# Predictions of a model fitted to DFT

[ML-r2SCAN] Ti4NiCu in P21/m: shear modulus = 52 GPa
[ML-PBEsol] (10-14) PdLaTe surface in P63/mmc: surface energy = 0.72 J/m²